Q: What does ML-r²SCAN give for the (210) face of Ti-Cu-Pb compound TiCuPb in F-43m?
A: The work function φ is 4.16 eV.

Task: estimate the ML-r²SCAN result for the (001) face of Zr-Pd-Cu compound ZrPdCu<sub>2</sub> in Pmmn.
Answer: work function φ 4.44 eV